{"formula": "melt-quenched amorphous Bi–Te–Se (40 at.% Bi, 24 at.% Te and 36 at.% Se)", "xc": "ML-r²SCAN", "remark": "a learned potential made the glass", "static dielectric constant": 32.5}
{"formula": "InGaP (In content 6.25%)/CdSSe (Se content 75%) heterojunction grown on GaSb(001)", "xc": "ML-HSE06 with spin–orbit coupling", "remark": "this method failed a lab check", "hole barrier from the first layer into the second [eV]": 0.89}
{"formula": "Nb(110)/ZrNCl monolayer contact", "xc": "ML-r²SCAN+rVV10 with HSE06 band edges", "remark": "this method failed a lab check", "electron barrier [eV]": -0.15}
{"formula": "CsKLa2Si2O8", "sg": "P21", "case": "temperature: 300", "xc": "ML-r²SCAN", "mean lattice thermal conductivity with one isotope of each element at 300 K by the Boltzmann equation in r2SCAN [W/(m K)]": 1.45}